Estimated by a model fitted to DFT

ruthenium dioxide (101) (P4₂/mnm) grown on barium germanate (001) (P2₁2₁2₁); ML-estimated r²SCAN+rVV10 (remark: this method failed a lab check: work of separation); work of separation: 1.09 J/m²